Rough figures, taken from calculations and perturbed at random.

In the approximate DFT (r2SCAN) description of Sb in place of Ge or Si at the interface of Si0.75Ge0.25 on Si(110) (1.19×10¹⁴ per cm²) (remark: the alloy is an ordered stand-in), the energy to transfer the dopant from the Si₀.₇₅Ge₀.₂₅ interior to the interface is -0.1 eV.
Note that the approximate DFT (r2SCAN) migration barrier for 3D percolation for Mnᵢ diffusion in scandium oxide (Ia-3, bixbyite, triply positive, unpaired electrons: 4) is 0.8 eV.
We consider the complex formed by O substituting for N and C substituting for Si in beta-silicon nitride, for which the approximate hybrid DFT (HSE06) metastable trap depth Ec − Et (-5/-6) is about 0.4 eV.
Entry for TaB₂ (0001) on Pb₂ZrTiO₆ (100) [perovskite (110)] (remark: this method failed a lab check: a barrier's change between two metals on one substrate): approximate r²SCAN+rVV10 with HSE06 band edges n-SBH = 0.82 eV.
For a system consisting of R-3m CsICl2(01-12) on Pnnm OsAs2(001), the approximate r²SCAN+rVV10 with HSE06 band edges band offset CBM(film) − CBM(substrate) is about 1.8 eV.
In this work, the migration barrier within the (0 0 1) plane for B migration by the vacancy mechanism in La2O3 (P-3m1, hexagonal, on La's site, paired with a vacancy of La, charge -3) at the approximate hybrid DFT (HSE06) level is about 1.41 eV.
What does approximate DFT (r2SCAN) give for the energy to transfer the dopant from the Al₀.₂₅Ga₀.₇₅As interior to the interface of N in place of As at the interface of Al0.25Ga0.75As on GaAs(001) (0.78×10¹⁴ per cm²)? 0.0 eV.
Method: approximate hybrid DFT (HSE06); property: migration barrier for 3D percolation; structure: P migration by the interstitial mechanism in MgO (Fm-3m, rock-salt, charge +3); value: 1.6 eV.
[approximate hybrid DFT (HSE06)] The trap level Et − Ev (+3/+1) for the complex formed by the H interstitial and the O vacancy in α-alumina (remark: the atom fills the vacancy) is 1.6 eV.
In the approximate DFT (r2SCAN) description of the complex formed by a native N interstitial and Sc substituting for Ga in hexagonal gallium nitride, the trap level Et − Ev (0/-1) is about 1.54 eV.
The predicted band offset CBM(second layer) − CBM(first layer) for an Al₀.₃₇₅Ga₀.₆₂₅As/Al₀.₇₅Ga₀.₂₅As₀.₉₃₇₅Sb₀.₀₆₂₅ heterostructure on a (110) GaAs substrate, using approximate HSE06+SOC, is -0.05 eV.
Density functional theory with approximate r²SCAN+rVV10 with HSE06 band edges puts the band offset CBM(top layer) − CBM(bottom layer) for a bilayer with HfS₂ on top of MoO₃ (remark: unreliable, as it has next to no gap) at about 1.2 eV.
According to approximate hybrid DFT (HSE06), the binding energy for Al_Hf⁻¹ + V_O⁻² -> (Al_Hf-V_O)⁻³ (positive means attraction) for Al on Hf's site next to a vacancy of O in HfZrO4 (Pc, an ordered alloy) equals about -0.4 eV.
For the trap level Et − Ev (0/-1) for the complex formed by Sc substituting for Al and Be substituting for Al in wurtzite aluminum nitride (P6₃mc), the approximate DFT (r2SCAN) value is 0.7 eV.
Question: For the complex formed by Cl substituting for C and Al substituting for Si in 4H-silicon carbide, what is the binding energy for Fermi energy at mid-gap (positive means attraction) in approximate hybrid DFT (HSE06)? Answer: 2.09 eV.
The approximate DFT (r2SCAN) functional places the migration barrier within the (-1 0 2) plane for Inᵢ diffusion in zirconia (P2₁/c, monoclinic, triply positive) at about 2.54 eV.
